1. K3GdU2O9 (space group P-3m1): ML-r²SCAN estimated band-gap energy 2.0 eV